Surrogate-model predictions

ML-predicted HSE06 predicts that the beryllium-vacancy pair (Be_Hf–Vac_Hf) in m-hafnium oxide has a binding energy (Be_Hf⁻² + Vac_Hf⁻² → (Be_Hf–Vac_Hf)⁻⁴, positive if bound) of 0.6 eV.